ML-DFT-HSE06 predicts that NiTi3S6 (R-3, rhombohedral) has an estimated E_gap of 0.00 eV.
ML-DFT-HSE06 gives NaNb2C3H (P4/mbm, tetragonal) an estimated E_gap of 0.00 eV.
ML-DD-r2SCANH with spin-orbit coupling predicts that SrInO2Cl (C2/m, monoclinic) has an estimated E_gap of 5.64 eV.
ML-DFT-HSE06 gives Sb2TeBr (R-3m) an estimated E_gap of 0.05 eV.